Rough figures, taken from calculations and perturbed at random

ferroelectric orthorhombic HfO2, H–Sr defect pair (H_i–Sr_Hf) by approximate DFT-HSE06 (remark: the host may rearrange around Sr_Hf–H_i(+1)) → transition level below conduction band (+1/-1) 5.32 eV
ordered Hf0.5Zr0.5O2 [Pc], Sr–Mg defect pair (SrHf–MgHf), an ordered alloy by approximate DFT-HSE06 (remark: the host may rearrange around Mg_Hf–Sr_Hf(+1)) → transition level below conduction band (+1/0) 4.3 eV
monoclinic ZrO2, Si–C defect pair (SiZr–CO) by approximate DFT-HSE06 (remark: the host may rearrange around C_O–Si_Zr(+6); C_O–Si_Zr(+6) may not be converged) → transition level below conduction band (+6/+4) 3.41 eV
α-quartz SiO2, F–S defect pair (F_i–S_O) by approximate DFT-HSE06 (remark: S_O–F_i(+3) can rearrange into a lower defect; S_O–F_i(+3) may not be converged; the host may rearrange around S_O–F_i(+3)) → transition level below conduction band (+3/+1) 7.42 eV
Ge, C–Bi defect pair (CGe–BiGe) by approximate DFT-HSE06 → transition level below conduction band (+1/0) 0.62 eV
bixbyite In2O3, vacancy–Ga defect pair (VIn–GaIn) by approximate DFT-HSE06 → transition level below conduction band (-1/-3) -0.2 eV
zircon-type ZrSiO4, H–Al defect pair (H_i–Al_Si) by approximate DFT-HSE06 → transition level below conduction band (+1/0) 6.79 eV
hexagonal La2O3 [P-3m1], F on O's site next to interstitial O by approximate DFT-HSE06 (remark: the host may rearrange around F_O–O_i(+2); the host may rearrange around F_O–O_i(+1)) → transition level below conduction band (+2/+1) 4.78 eV
2H-MoS2, Ti–O defect pair (TiMo–OS) by approximate DFT-HSE06 → transition level below conduction band (-1/-2) 0.6 eV
CaF2 [Fm-3m], La on Ca's site next to Y on Ca's site by approximate DFT-HSE06 → transition level below conduction band (+2/+1) 1.6 eV
bixbyite Y2O3, vacancy–Zr defect pair (VY–ZrY) by approximate DFT-HSE06 (remark: at or just beyond a band edge in HSE06) → transition level below conduction band (-2/-3) -0.58 eV
α-Al2O3 [R-3c], Cl on O's site next to a vacancy of O by approximate DFT-HSE06 (remark: the host may rearrange around Cl_O–v_O(-1); the host may rearrange around Cl_O–v_O(-2); a lower state of Cl_O–v_O(-2) may be missing) → transition level below conduction band (-1/-2) 0.52 eV
4H-SiC, H–vacancy defect pair (H_i–V_C) by approximate DFT-HSE06 → transition level below conduction band (+3/+1) 1.89 eV